Approximate values: calculated results with some random noise added.

For V(W)-mediated Ga(W) diffusion in bcc W, approximate r²SCAN gives the diffusion activation energy as about 5.55 eV.
Modelling V(Pt)-mediated Mg(Pt) diffusion in fcc Pt with approximate r²SCAN, one finds that the diffusion activation energy is about 1.6 eV.
What does approximate r²SCAN give for the diffusion activation energy of V(Pt)-mediated Ti(Pt) diffusion in fcc Pt (remark: The lowest form has the vacancy as far from the guest as the definition allows, so they may repel, and be kept together only by the definition)? about 2.28 eV.
The diffusion activation energy that approximate r²SCAN assigns to V(Co)-mediated Ta(Co) diffusion in hcp Co is 2.7 eV.
The approximate r²SCAN data give the diffusion activation energy for V(Mo)-mediated Zn(Mo) diffusion in bcc Mo as 4.7 eV.
System: V(Ni)-mediated Sn(Ni) diffusion in fcc Ni; functional: approximate r²SCAN; diffusion activation energy: 2.37 eV.
Turning to V(Ti)-mediated Pd(Ti) diffusion in hcp Ti, the approximate r²SCAN diffusion activation energy amounts to about 3.12 eV.
For V(Ti)-mediated Au(Ti) diffusion in hcp Ti, we find the approximate r²SCAN diffusion activation energy to be 3.42 eV.
